Machine-learning estimates for known or invented materials:

With ML-r2SCAN meta-GGA, we obtain for L21 TmAg2In a Drude plasma energy ħΩ_p of 5.3 eV.
Calculations on monoclinic Ca2Sr3O8 [C2/m] with ML-r²SCAN+U yield a static relative permittivity of 12.
Calculations on rhombohedral PbGe2Te4(0001) surface [R-3m] with ML-r²SCAN+rVV10 yield an electron work function of 5.1 eV.
With ML-r²SCAN+rVV10, we obtain for amorphous Ni47Si33La12Hf8 oxynitride with 46% N (remark: a learned potential made the glass) an energy of formation ΔEf of -1.8 eV/atom.